{"compound": "monoclinic Ag5Hg3HP4O16", "space_group": "C2/c", "method": "ML-r2SCAN+U", "estimated energy gap [eV]": 1.27}
{"compound": "interface between Sc3Mo and a-HfO2, interfacial oxygen 4.5 nm⁻²", "method": "ML-DFT (r2SCAN)", "remark": "a learned potential made the glass; this method failed a lab check", "WF_eff [eV]": 3.36}
{"compound": "cubic Mg12TcHg3Te14Se2", "space_group": "I-43m", "method": "ML-DFT (r2SCAN)", "bulk modulus K [GPa]": 38.6}
{"compound": "CsAuCl4", "space_group": "C2/c", "system": "(10-1) surface, from the bulk band edges", "method": "ML-r2SCAN+rVV10", "IP [eV]": 7.34}
{"compound": "amorphous Co0.6Zr0.15Ta0.15Fe0.1 alloy", "method": "ML-DFT (r2SCAN)", "remark": "a learned potential made the glass; the modulus is about 15% above a fully relaxed glass's", "Young's modulus of elasticity [GPa]": 139}
{"compound": "monoclinic K4Li2Cd3Sn3S12", "space_group": "P2_1/m", "method": "ML-r2SCAN and r2SCAN+rVV10", "ε_∞": 4.36}
{"compound": "tetragonal Mg8In3Cu12Pt intermetallic", "space_group": "I4/mmm", "method": "ML-DFT (r2SCAN)", "plasma energy [eV]": 6.57}
{"compound": "InSbHfO6", "space_group": "P312", "method": "ML-hybrid DFT (HSE06)", "formation energy from the elements [eV per atom]": -2.18}
{"compound": "monoclinic Rb2Pt(CO3)2", "space_group": "C2/m", "system": "neutral vacancy on the oxygen sublattice, O-rich conditions", "method": "ML-DFT (r2SCAN)", "defect formation energy [eV]": 4.02}
{"compound": "amorphous SiO2/HfO2 with a mixed-oxide dipole layer (75% Yb, 25% Pr)", "method": "ML-DFT (r2SCAN)", "remark": "a learned potential made the glass; this method failed a lab check; the HfO2 is largely crystalline", "ΔV_T [V]": -0.359}
{"compound": "crystalline AlV on amorphous ZrO2", "method": "ML-DFT (r2SCAN)", "remark": "a learned potential made the glass; this method failed a lab check", "WF_eff [eV]": 3.74}
{"compound": "a-Si0.24Se0.43S0.33", "method": "ML-r2SCAN+D3", "remark": "a learned potential made the glass", "estimated band gap excluding tail states [eV]": 2.44}